Surrogate-model predictions for real and hypothetical materials

| compound | symmetry | functional | refraction index |
|---|---|---|---|
| CaLaSnIrO8 | Cm | ML-HSE06 | 2.43 |